A fitted model's guesses for known or invented materials:

ML-DFT (r2SCAN) predicts that CaFe2GeC (space group P-62m) has a single-crystal elastic constant C33 of 169 GPa.
ML-DFT (r2SCAN) gives monoclinic TaGaPd4 (space group C2/m) a single-crystal elastic constant C33 of 282 GPa.
ML-DFT (r2SCAN) predicts that tetragonal Au4Ru3Al (space group P4/mmm) has a single-crystal elastic constant C33 of 227 GPa.
ML-DFT (r2SCAN) gives tetragonal MgGa4Cu (space group P4/mmm) a single-crystal elastic constant C33 of 102 GPa.
ML-DFT (r2SCAN) gives hexagonal Ti6BSe2 (space group P-62m) a single-crystal elastic constant C33 of 247 GPa.
ML-DFT (r2SCAN) predicts that Li4Ba3As4 (space group Immm) has a single-crystal elastic constant C33 of 78 GPa.
ML-DFT (r2SCAN) gives monoclinic BaSr2GaS4F (space group P2/c) a single-crystal elastic constant C33 of 91 GPa.
ML-DFT (r2SCAN) predicts that NbTc2Te3As14 (space group P21) has a single-crystal elastic constant C33 of 128 GPa.
ML-DFT (r2SCAN) predicts that orthorhombic Au4V3Mo5 (space group Amm2) has a single-crystal elastic constant C33 of 295 GPa.
ML-DFT (r2SCAN) predicts that monoclinic Sr8NiAgS2 (space group P2/m) has a single-crystal elastic constant C33 of 37 GPa.
ML-DFT (r2SCAN) predicts that monoclinic Mn2Hf3Si4 (space group P2_1/c) has a single-crystal elastic constant C33 of 281 GPa.
ML-DFT (r2SCAN) predicts that Zr10Pd3Pt3 (space group P-62m) has a single-crystal elastic constant C33 of 194 GPa.
ML-DFT (r2SCAN) predicts that orthorhombic Y2RuTiGa (space group Imm2) has a single-crystal elastic constant C33 of 137 GPa.
ML-DFT (r2SCAN) predicts that Au5Ga (space group P21/m) has a single-crystal elastic constant C33 of 157 GPa.
ML-DFT (r2SCAN) gives rhombohedral Rb2MgCr2O8 (space group R-3m) a single-crystal elastic constant C33 of 64 GPa.
ML-DFT (r2SCAN) gives tetragonal Sc2IrNiC (space group P4/mmm) a single-crystal elastic constant C33 of 425 GPa.